ML-DFT-r2SCAN predicts that the praseodymium hafnium fluoride PrHfF7 (P2_1, #4) (remark: 4f levels left out) has an estimated band gap of 7.6 eV.
ML-r2SCAN+rVV10 with HSE06 band edges gives P213 CoSi(100) on P63mc AlN(0001)A, fit 3 (remark: this method failed a lab check) a ΦBn of 2.8 eV.
ML-r2SCAN+rVV10 with HSE06 band edges predicts that P63mc CdBr2(0001) [4H polytype] on P21/c Ba2TiO4(10-1) has a valence band offset ΔEv (positive if lower in the substrate) of -1.5 eV.
ML-DFT-r2SCAN predicts that the nickel thallium sulfide NiTl2S4 (Imma, #74) (remark: without LO-TO splitting) has a highest optical phonon frequency at Γ of 340 cm^-1.
ML-r2SCAN+rVV10 predicts that amorphous Al10Se90 (at.%) (remark: a learned potential made the glass) has a formation energy of -0.1 eV atom⁻¹.
ML-DFT-r2SCAN gives Al4GeO8 (P-4m2, #115) an estimated band gap of 4.5 eV.
ML-DFT-r2SCAN predicts that the hafnium zirconium tantalum silicide HfZrTa2Si2 (I4mm, #107) has an estimated band gap of 0.0 eV.
ML-r2SCAN+rVV10 predicts that tetragonal Cr5B3(112) on top of fluorite-type NiSi2(111) (remark: this method failed a lab check) has an ideal work of separation (W_sep) of 4.1 J m-2.
ML-RPBE predicts that the (001) surface of Ti4Nb2AgHg (Pmmm) has a RPBE ΔE_ads(*O) of -2.7 eV.
ML-r2SCAN with HSE06's shift predicts that amorphous In13Ge24Se63 (remark: a learned potential made the glass; this method failed a lab check) has an estimated Tauc band gap of 1.5 eV.
ML-DFT-HSE06 predicts that the dysprosium scandium sulfide Dy3ScS6 (Ia-3, #206) (remark: 4f levels left out) has an estimated band gap of 2.9 eV.
ML-DFT-r2SCAN predicts that the V_Na^0 defect in Na2GeSe2S (Cmc2_1, #36) (at the Na-rich extreme) has a formation energy of 3.3 eV.
ML-DFT-r2SCAN predicts that Fe5Co2Ni2Au4O3 (P4/mmm, #123) has a plasma frequency of 3.6 eV.
ML-DFT-HSE06 predicts that Ca3Sc2H6O3 (R-3c, #167) has an estimated band gap of 3.1 eV.
ML-DFT-r2SCAN gives the (021) surface of Cd3NiO4 (Cmmm) an ionisation energy of 4.6 eV.
ML-DFT-r2SCAN predicts that thallium in copper at 450 K has a ΔG_seg (bulk → GB) of -0.8 eV.
ML-r2SCAN+rVV10 gives Ra2SbN3 (310) (Cmc2_1, #36) a surface formation energy of 0.6 J m-2.
ML-DFT-r2SCAN gives Na3Lu6Ag3Mg20S32 (P-1, #2) (temperature: 300) a directionally averaged lattice thermal conductivity κl at 300 K for a monoisotopic composition (Peierls–Boltzmann equation, r2SCAN) of 1.3 W/(m·K).
ML-HSE06 + spin-orbit coupling gives the junction between MgSe0.75Te0.25 and Cd0.6875Mg0.3125Se, pseudomorphic on InP(001) (remark: this method failed a lab check) a conduction band offset ΔEc (positive if lower in the first layer) of -1.0 eV.
ML-r2SCAN+rVV10 with HSE06 band edges gives the VS2/monolayer MoS2 contact (remark: this method failed a lab check) a ΦBn of 1.3 eV.
ML-RPBE predicts that intermetallic WZn5Al (011) (Immm, #71) has a RPBE ΔE_ads(*H) of -0.4 eV.
ML-r2SCAN+rVV10 predicts that the (110) face of silver copper aluminum sulfide AgCuAl2S4 (I-42m, #121) has a surface formation energy of 0.7 J m-2.
ML-DFT-r2SCAN gives YAlB2O6 (C2/c) a bulk modulus B of 200 GPa.
ML-r2SCAN+rVV10 predicts that NaCl(001) with a Rh(001) overlayer (remark: this method failed a lab check) has a separation work of 0.6 J m-2.
ML-DFT-r2SCAN predicts that TaB/6H-SiC(0001) has a specific interfacial energy of 3.0 J m-2.
ML-DFT-r2SCAN gives the interface between largely disordered CuNb and SiO2 (remark: a learned potential made the glass; this method failed a lab check) a metal gate effective work function of 4.0 eV.
ML-r2SCAN+rVV10 gives Sr2Ge6Te9As4 (P3m1, #156) an estimated band gap of 0.2 eV.
ML-DFT-r2SCAN predicts that the (100) surface of LiNbWO6 (C2/c) has an ionisation energy of 7.5 eV.
ML-DFT-r2SCAN predicts that the interface between largely disordered AlTl and ZrO2, with 4.5 O/nm² at the interface (remark: a learned potential made the glass) has a work of adhesion Wad for rigid separation of 3.0 J m-2.
ML-DFT-HSE06 gives B10H16N6O6 (P2_1/c, #14) an estimated band gap of 6.4 eV.
an ML model of a dielectric-dependent hybrid + spin-orbit coupling predicts that the junction between LaGa0.75In0.25O3 and K0.5Ag0.5NbO3, pseudomorphic on La0.5Y0.5Al0.25Sc0.75O3(001) (remark: this method failed a lab check) has a valence band offset ΔEv (positive if lower in the second layer) of -0.5 eV.
ML-DFT-r2SCAN predicts that the V_Zn^0 defect in intermetallic Ba3Rh2Zn4 (C2/m, #12) (at the Zn-rich extreme) has a formation energy of 0.9 eV.